Approximate values: calculated results with some random noise added.

The lowest energy found at a separation of 5.67 Å relative to the nearest-neighbor pair (charge state -2) that approximate r2SCAN meta-GGA assigns to the (Mg_Ga + Mg_Ga) complex in zinc-blende GaAs (F-43m) is -0.01 eV.
We consider the 2D heterostructure In2Se3-tet/ZrNI, for which the approximate r²SCAN+rVV10 with HSE06 band edges electron barrier from ZrNI into In2Se3-tet is -0.01 eV.
The table lists the approximate HSE06 hybrid DFT transition level ε(2-/3-) measured down from the CBM for N on O's site next to a vacancy of Mg in MgO (Fm-3m) (remark: N_O–v_Mg can rearrange into a lower defect) as about 2.40 eV.
The table lists the approximate HSE06 + SOC electron barrier from AlP into ZnS0.9375Se0.0625 for the AlP/ZnSe0.0625S0.9375 interface, strained to AlP (110) (remark: this method failed a lab check: barrier for electrons) as about 0.30 eV.
The approximate r2SCAN meta-GGA result for the migration barrier height along [0 0 1] of interstitial Pt diffusion in zircon-type ZrSiO4 (doubly positive) is about 1.03 eV.
Using approximate r2SCAN meta-GGA, we find that the binding energy E_b for H_i^- + H_i^+ -> (H_i–H_i)^0 (positive if bound) for the (H_i + H_i) complex in cubic Sc2O3 (Ia-3) is about 0.4 eV.
Applied to cubic YSb(100) deposited on hexagonal SrAgP(10-14) (remark: this method failed a lab check: work of separation), approximate r²SCAN+rVV10 gives the work of separation W_sep as about 1.08 J m⁻².
Question: For the (Si_Ge + B_Ge) complex in diamond-cubic Ge (Fd-3m), what is the lowest energy found at a separation of 5.68 Å relative to the nearest-neighbor pair (charge state -1) in approximate r2SCAN meta-GGA? Answer: about -0.14 eV.
